Values estimated by a neural network for possibly hypothetical materials.

ML-HSE gives silicon at the boron position (SiB) in Rb₅Ta₃B₁₀Sb₂O₃₀ [Pmn2₁] (remark: further charges may be stable) a (+/0) level relative to the valence band maximum of 3.73 eV.

ML-r²SCAN+rVV10 gives C₈H₁₆LiNO [P1̄] an effective mass of electrons of 3.7 m₀.